- Mg3BaTe4 (space group P-43m, no. 215): ML-r2SCAN and r2SCAN+rVV10 refraction index 2.3
- Rh(111) coating on MoC(10−10): ML-r2SCAN+rVV10 (remark: this method failed a lab check) Young's contact angle 19 deg
- Sr2IrAlIn4 (space group Amm2, no. 38): ML-r²SCAN interband imaginary permittivity ε″ at 1.5 eV 19
- ordered CuAlSe1.5S0.5 (space group C2, no. 5), Fe substituting for Cu, at the allowed chemical potentials that minimize its formation energy: ML-r2SCAN with HSE06 band edges (remark: further charges may be stable) formation energy at the VBM for charge state +2 -0.1 eV